Surrogate-model predictions for real and hypothetical materials (not first-principles results):

When Ti3Ni3Ge2Si (P-62m) is calculated with ML-DFT-r2SCAN, the hydrostatic bulk modulus is 176 GPa.
When CdCsGdSe$_3$ (Cmcm) is calculated with ML-r2SCAN+rVV10, the hydrostatic bulk modulus is 26 GPa.
When Cu₇Zn₄Y₂CeCa₄ (Pmm2) is calculated with ML-DFT-r2SCAN, the hydrostatic bulk modulus is 57 GPa.
We ran ML-DFT-r2SCAN on AgAlNiZr (P$\bar{3}$m1) and found that its hydrostatic bulk modulus is 135 GPa.
We ran ML-DFT-r2SCAN on SbSi$_2$Ti (I4/mmm) and found that its hydrostatic bulk modulus is 105 GPa.
We ran ML-DFT-r2SCAN on CuNiPb$_2$Sr (C2/m) and found that its hydrostatic bulk modulus is 51 GPa.
When AlBaCu$_2$Si (Imm2) is calculated with ML-DFT-r2SCAN, the hydrostatic bulk modulus is 66 GPa.
We ran ML-DFT-r2SCAN on EuAgO2 (R-3m) and found that its hydrostatic bulk modulus is 99 GPa.